A fitted model's guesses for possibly hypothetical materials

When the Al0.125In0.875P0.75Sb0.25/Si heterojunction grown on Si0.1875Ge0.8125(001) is calculated with ML-HSE06 + SOC (remark: this method failed a lab check), the electron barrier from the first layer into the second is -0.53 eV.